These calculated values have been blurred a little, so none is exact.

The approximate hybrid DFT (HSE06) result for the transition level ε(+/0) measured down from the CBM of Al on Sn's site next to Ta on Sn's site in rutile SnO2 (P42/mnm) is 2.09 eV.
Going by approximate hybrid DFT (HSE06), the transition level ε(+/−) measured down from the CBM for the Sn(Hf)–Cuᵢ center in m-hafnium(IV) oxide should be 2.09 eV.
Applied to the P(Se)–v(W) center in 2H-tungsten(IV) selenide (remark: P_Se–v_W(+1) can rearrange into a lower defect; P_Se–v_W(0) can rearrange into a lower defect; P_Se–v_W can rearrange into a lower defect), approximate hybrid DFT (HSE06) gives the transition level ε(+/0) measured down from the CBM as about 1.64 eV.
Entry for the F(O)–v(O) center in wurtzite beryllium monoxide (P6₃mc, hexagonal): approximate hybrid DFT (HSE06) transition level ε(0/−) measured down from the CBM = about 1.99 eV.
Estimated transition level ε(−/3−) measured down from the CBM for the Li(Al)–Hᵢ center in wurtzite aluminium nitride (P6₃mc, hexagonal) (approximate hybrid DFT (HSE06)): 0.7 eV.
Entry for Al on C's site next to S on C's site in C (Fd-3m): approximate hybrid DFT (HSE06) transition level ε(0/−) measured down from the CBM = 1.4 eV.
Method: approximate hybrid DFT (HSE06); property: transition level ε(0/2−) measured down from the CBM; structure: the Sc(Hf)–Sc(Hf) center in m-hafnium(IV) oxide; value: about 4.67 eV.
For a system consisting of the Al(Ga)–Be(Ga) center in wurtzite gallium mononitride (P6₃mc, hexagonal), the approximate hybrid DFT (HSE06) transition level ε(0/−) measured down from the CBM is about 2.69 eV.
We report the approximate hybrid DFT (HSE06) transition level ε(+/0) measured down from the CBM for the Sr(La)–Sr(La) center in rhombohedral lanthanum aluminium oxide (R-3c, rhombohedral) (remark: the host may rearrange around Sr_La–Sr_La(+1)) as about 5.3 eV.
For reference, the approximate hybrid DFT (HSE06) transition level ε(0/2−) measured down from the CBM for Mg(Hf) in monoclinic hafnium(IV) oxide (P2₁/c, monoclinic) is 4.57 eV.
Applied to the Hf(Si)–Kᵢ center in α-quartz silicon(IV) oxide (remark: the host may rearrange around Hf_Si–K_i(-1)), approximate hybrid DFT (HSE06) gives the transition level ε(+/−) measured down from the CBM as about 1.5 eV.
At the approximate hybrid DFT (HSE06) level, the transition level ε(+/0) measured down from the CBM for the Ge(La)–v(La) center in hexagonal lanthanum sesquioxide (P-3m1, trigonal) (remark: the host may rearrange around Ge_La–v_La(+1); the host may rearrange around Ge_La–v_La(0); Ge_La–v_La can rearrange into a lower defect) is 4.35 eV.
With approximate hybrid DFT (HSE06), the transition level ε(2+/+) measured down from the CBM for S on O's site next to a vacancy of O in monoclinic HfO2 (P21/c) (remark: a level of S_O–v_O may be missing) is about 1.17 eV.
Approximate hybrid DFT (HSE06) | the La(Al)–Ti(Al) center in alpha-aluminum(III) oxide | transition level ε(−/2−) measured down from the CBM | 0.11 eV
Density functional theory with approximate hybrid DFT (HSE06) puts the transition level ε(+/0) measured down from the CBM for the O(S)–Hᵢ center in 2H-tungsten(IV) sulfide (P6₃/mmc, hexagonal) at 0.45 eV.
The short answer is that the approximate hybrid DFT (HSE06) transition level ε(0/−) measured down from the CBM for a vacancy of Zn next to interstitial H in ZnTe (F-43m) is 2.29 eV.
The predicted transition level ε(+/−) measured down from the CBM for C on Ge's site next to interstitial Li in diamond-cubic Ge (Fd-3m) (remark: the host may rearrange around C_Ge–Li_i(-1); at or just beyond a band edge in HSE06), using approximate hybrid DFT (HSE06), is -0.5 eV.
The transition level ε(2+/+) measured down from the CBM that approximate PBE0 assigns to the F(O)–W(In) center in InGaZnO₄ (indium gallium zinc oxide) (P2/m, monoclinic, an ordered alloy) (remark: at or just beyond a band edge in HSE06) is 0.87 eV.
